Machine-learning estimates, not calculations

[ML-r²SCAN+rVV10] LaGa2 (0001)/Ni2Si (101) interface: work of interfacial separation = 2.9 J/m^2
[ML-r²SCAN+rVV10] Sr (10-10)/Ca3BN3 (110) interface (remark: this method failed a lab check: work of separation): work of interfacial separation = 0.8 J/m^2
[ML-r²SCAN+rVV10] Ti3AlN (110)/cubic CdS (100) interface (remark: this method failed a lab check: work of separation): work of interfacial separation = 3.1 J/m^2
[ML-r²SCAN+rVV10] Pm-3m LaPd3(100) on I4/mcm W2B(211): work of interfacial separation = 4.2 J/m^2
[ML-r²SCAN+rVV10] I41/amd WB(001) on R32 Ni3S2(10-11): work of interfacial separation = 2 J/m^2
[ML-r²SCAN+rVV10] NbSe3 (001)/Nb5Si3 (100) interface: work of interfacial separation = 2.7 J/m^2
[ML-r²SCAN+rVV10] Cu6Sn5 (110)/Cu3Ge (001) interface: work of interfacial separation = 2.1 J/m^2
[ML-r²SCAN+rVV10] RuO2 (100)/CaTe (100) interface (remark: this method failed a lab check: work of separation): work of interfacial separation = 1.2 J/m^2
[ML-r²SCAN+rVV10] P6/mmm SrAg5(0001) on P4/mcc NbTe4(100): work of interfacial separation = 1.2 J/m^2
[ML-r²SCAN+rVV10] P6/mmm YCu5(10-10) on I4/mcm Co2B(110): work of interfacial separation = 3.7 J/m^2
[ML-r²SCAN+rVV10] KH (100)/FeS2 (100) interface: work of interfacial separation = 0.4 J/m^2
[ML-r²SCAN+rVV10] Ti6O (0001)/CoSi (100) interface: work of interfacial separation = 4.5 J/m^2
[ML-r²SCAN+rVV10] P-4m2 Ga2AsP(001) [zincblende (100)] on P4mm BaTiO3(100): work of interfacial separation = 1.4 J/m^2
[ML-r²SCAN+rVV10] Cmcm TaB(010) on R-3m RbHoO2(10-14) (remark: this method failed a lab check: work of separation): work of interfacial separation = 1.9 J/m^2
[ML-r²SCAN+rVV10] TbMg (100)/NaH (100) interface (remark: this method failed a lab check: work of separation): work of interfacial separation = 0.8 J/m^2
[ML-r²SCAN+rVV10] MoSi2 (110)/CaAg (010) interface: work of interfacial separation = 2 J/m^2